Machine-learning estimates, not calculations

## Ti2C(111) on a TiS2(0001) substrate
surrogate r2SCAN+rVV10 results
remark: this method failed a lab check: work of separation
work of separation: 3.9 J/m²

## V2MoO8(010) on a Li3N(10-10) substrate
surrogate r2SCAN+rVV10 results
work of separation: 2.4 J/m²